ML-r2SCAN+rVV10 predicts that Au2VTe4 (space group I-42m) has an optical reflectivity R at 633 nm of 39.6 %.

ML-r2SCAN gives SnSrCa2Pt (space group P4/mmm) an optical reflectivity R at 633 nm of 47.0 %.

ML-r2SCAN gives Sr2La6Zn16In2Fe9 (space group P4/mbm) an optical reflectivity R at 633 nm of 58.9 %.

ML-r2SCAN gives MgHf3P4 (space group P2/c) an optical reflectivity R at 633 nm of 33.8 %.

ML-r2SCAN gives Sc3Au4Bi4 (space group Immm) an optical reflectivity R at 633 nm of 57.3 %.

ML-r2SCAN predicts that Ti9Sn8Bi4Pd3 (space group P3m1) has an optical reflectivity R at 633 nm of 51.2 %.

ML-r2SCAN gives La5Au2Sb (space group I4/mcm) an optical reflectivity R at 633 nm of 57.0 %.

ML-r2SCAN gives SrPd2Ge2C (space group I4/mmm) an optical reflectivity R at 633 nm of 46.5 %.

ML-r2SCAN gives NbV4Te (space group F-43m) an optical reflectivity R at 633 nm of 61.5 %.

ML-r2SCAN gives PdIn2 (space group C2/m) an optical reflectivity R at 633 nm of 67.8 %.

ML-r2SCAN gives SrCrIrP2 (space group I-4m2) an optical reflectivity R at 633 nm of 41.6 %.

ML-r2SCAN predicts that YPtGe (space group P-6m2) has an optical reflectivity R at 633 nm of 55.5 %.

ML-r2SCAN predicts that SrCaTi6Pd6Pt12 (space group R3m) has an optical reflectivity R at 633 nm of 57.3 %.

ML-r2SCAN gives Co3In2Se2 (space group R-3m) an optical reflectivity R at 633 nm of 46.2 %.

ML-r2SCAN gives Ni5Sb2 (space group P6_3cm) an optical reflectivity R at 633 nm of 54.3 %.

ML-r2SCAN predicts that Y7Th2Ga18Pt2Pb (space group Cc) has an optical reflectivity R at 633 nm of 57.9 %.

ML-r2SCAN predicts that ScIrPAl4 (space group P4/mmm) has an optical reflectivity R at 633 nm of 50.8 %.

ML-r2SCAN gives La3Ag2Ga (space group P4/mmm) an optical reflectivity R at 633 nm of 58.3 %.

ML-r2SCAN predicts that Ni2IrZn6 (space group P-3m1) has an optical reflectivity R at 633 nm of 59.8 %.

ML-r2SCAN gives Ag6InBi (space group P-6m2) an optical reflectivity R at 633 nm of 74.6 %.

ML-r2SCAN gives Sr2Cu3GaSn4 (space group Ama2) an optical reflectivity R at 633 nm of 51.3 %.

ML-r2SCAN predicts that Hf5Zr4Cu3Pt6 (space group C2) has an optical reflectivity R at 633 nm of 51.9 %.

ML-r2SCAN gives ErV12 (space group I-4m2) an optical reflectivity R at 633 nm of 59.9 %.

ML-r2SCAN predicts that WIr4Al5 (space group Pmn2_1) has an optical reflectivity R at 633 nm of 50.4 %.

ML-r2SCAN predicts that Ti8MnAl7 (space group I4/mmm) has an optical reflectivity R at 633 nm of 54.9 %.

ML-r2SCAN gives Pd2In2Ca (space group P4/mbm) an optical reflectivity R at 633 nm of 61.9 %.

ML-r2SCAN predicts that Th3NiMo (space group C2/m) has an optical reflectivity R at 633 nm of 65.1 %.

ML-r2SCAN predicts that Y3Pd4Ga4 (space group Immm) has an optical reflectivity R at 633 nm of 62.6 %.

ML-r2SCAN predicts that ThSn3 (space group Pm-3m) has an optical reflectivity R at 633 nm of 66.5 %.

ML-r2SCAN gives Ag8Tl2Sb (space group C2/m) an optical reflectivity R at 633 nm of 72.8 %.

ML-r2SCAN gives Zr2Pd2Al (space group P4/mbm) an optical reflectivity R at 633 nm of 55.5 %.

ML-r2SCAN predicts that Er3IrGa3Ge2 (space group P-62m) has an optical reflectivity R at 633 nm of 49.9 %.